Formula; Symmetry; Case; Functional; Remark; Result
V3W6Mo2; C2/m; -; ML-r²SCAN; -; K0 276 GPa
Ba3NiTa2O9; P-3m1; (0001) surface, from the bulk band edges; ML-HSE06; -; ionization potential 5.17 eV
amorphous SiO2–HfO2 dielectric stack incorporating a layer of Al–Ga–O with cation fractions of 75% Al and 25% Ga; -; -; ML-r²SCAN; "a learned potential made the glass; this method failed a lab check; the HfO2 is largely crystalline"; ΔVt 0.195 V
Cs2SeCl6; I41/amd; -; ML-r²SCAN+rVV10; -; predicted band gap Eg 2.61 eV
β-AlGaO3–β-Al0.5In0.25Ga1.25O3 heterointerface, coherently strained to (010)-oriented β-In0.25Ga1.75O3; -; -; an ML model of a dielectric-dependent hybrid+SOC; this method failed a lab check; Ec(second layer) - Ec(first layer) -0.78 eV
C6H8CdClO3P; C2/c; -; ML-HSE06; -; predicted band gap Eg 5.05 eV
La2ZnTiO6; P21/c; -; ML-HSE06; -; predicted band gap Eg 4.74 eV
WPO4; Pna21; -; ML-r²SCAN+U; -; predicted band gap Eg 2.94 eV
LiGaSn; F-43m; (110) slab; ML-RPBE; -; energy of chlorine adsorption with the revised Perdew–Burke–Ernzerhof (RPBE) functional -1.51 eV
ScMo2; I41/amd; -; ML-r²SCAN; -; shear elastic modulus 55 GPa
Ta3Rh on top of amorphous Al2O3; -; -; ML-r²SCAN; a learned potential made the glass; unrelaxed work of adhesion 2.78 J/m^2
ordered In0.25Al0.75P; P-43m; Si on the Al site; ML-DD-RSH-CAM; further charges may be stable; donor level (+/0) above Ev 2.47 eV